These calculated values have been blurred a little, so none is exact.

Checked the approximate HSE06+SOC ΔΦ_Bn for Ga in a void on the film side of the a-Ti0.50Si0.50/Si interface (wide sample 3, site 1, coordinated by 2 Ti and 6 Si) and got about 0.07 eV.
The approximate r2SCAN (VASP, relaxed) prediction for the ΔΦ_Bn of sample 4 of the contact of amorphous Ni0.50Si0.50 on silicon with Si replaced by Se at plane 2, site 2 (4 Si neighbours) is -0.58 eV.
Note on Ga for Si in plane 3 (site 1, with 2 Ge and 2 Si as neighbours) at a contact of amorphous Ti0.50(Si,Ge)0.50 on Si0.5Ge0.5, sample 2: ΔΦ_Bn with approximate HSE06+SOC is about 0.28 eV.
Using approximate r2SCAN (VASP, relaxed), we find that the ΔΦ_Bn for sample 3 of the contact of amorphous Ni0.50Si0.50 on silicon with Si replaced by C at plane 3, site 1 (4 Si neighbours) is about -0.03 eV.
Result for P replacing Si in atomic layer 5 of the interface between amorphous Ti0.50(Si,Ge)0.50 and Si0.5Ge0.5 (site 3, coordinated to 1 Ge and 3 Si, wide sample 3), approximate HSE06+SOC level, ΔΦ_Bn: -0.60 eV.
Going by approximate r2SCAN (VASP, relaxed), the ΔΦ_Bn for the boron dopant occupying germanium site 3 in atomic plane 1, surrounded by 3 Ti, 1 Ge and 2 Si atoms, in sample 3 of the interface between Si0.5Ge0.5 and amorphous Ti0.62(Si,Ge)0.38 should be about 0.0 eV.
Note that the approximate r2SCAN (VASP, unrelaxed, cells: 2) ΔΦ_Bn for B for Si in plane 4 (site 1, with 4 Si as neighbours) at a contact of amorphous Ti0.50Si0.50 on Si, wide sample 1 is about 0.4 eV.
The ΔΦ_Bn for interface sample 2 of amorphous Ni0.50(Si,Ge)0.50 on Si0.5Ge0.5 with Ge replaced by Sb in layer 3 (site 4, 4-fold coordinated by Si), according to approximate r2SCAN (VASP, unrelaxed, k points: 4, spin orbit: False), is about -0.75 eV.
The short answer is that the approximate HSE06+SOC ΔΦ_Bn for sample 24 of the Si/amorphous Ti0.50Si0.50 junction with Si replaced by Se at site 10 of the film (neighbour shell of 5 Ti and 4 Si) is about 0.0 eV.
If you need the ΔΦ_Bn for C in a void of the film (site 3, with 1 Ti and 2 Ge as neighbours) at a contact of amorphous Ti0.50(Si,Ge)0.50 on Si0.5Ge0.5, sample 4, approximate r2SCAN (VASP, relaxed, k points: 4) gives about 0.01 eV.
Result for sample 3 of the contact of amorphous Co0.50Si0.50 on silicon with Si replaced by B at plane 4, site 1 (4 Si neighbours), approximate r2SCAN (VASP, relaxed, k points: 4) level, ΔΦ_Bn: 0.56 eV.
According to approximate r2SCAN (VASP, relaxed, force limit: 0.01), the ΔΦ_Bn for Sb-doped a-Ti0.50Si0.50/Si contact sample 23 (dopant on Si site 4, layer 2, coordination: 2 Ti + 3 Si) equals -0.2 eV.
What does approximate HSE06+SOC give for the ΔΦ_Bn of sample 2 of the contact of amorphous Mo0.33Si0.67 on silicon with Si replaced by Sn at plane 3, site 1 (4 Si neighbours)? about -0.03 eV.
Approximate HSE06+SOC predicts the ΔΦ_Bn for sample 17 of the contact of amorphous Ti0.50Si0.50 on silicon with Si replaced by Ga at plane 3, site 1 (4 Si neighbours) to be about 0.33 eV.
Property: ΔΦ_Bn; system: B_Ge at the a-Ti0.50(Si,Ge)0.50/Si0.5Ge0.5 interface (wide sample 6, plane 1, site 6, neighbors: 1 Ti, 1 Ge, 2 Si); approximate r2SCAN (VASP, relaxed) value: 0.05 eV.
[approximate HSE06+SOC] The ΔΦ_Bn for the S-doped a-Ti0.50Si0.50/Si contact (wide-cell sample 1, dopant on Si site 8 in plane 5, with 4 Si neighbors) is -0.40 eV.
The approximate r2SCAN (VASP, relaxed) value of the ΔΦ_Bn for substitutional Sn on Si site 2 (1 Ge and 3 Si neighbors) in layer 3 of the a-Ti0.33(Si,Ge)0.67/Si0.5Ge0.5 interface (sample 4) is -0.04 eV.
